Estimates for ideal, clean interfaces

crystal; method; remark; work of separation W_sep [J m-2]
L12 ThRh3(110)/orthorhombic Ca2SnO4(010) interface; ML-predicted r2SCAN+rVV10; this method failed a lab check: work of separation; 2.97
bct In(101)/pyrite-type PdAs2(110) interface; ML-predicted r2SCAN+rVV10; -; 1.36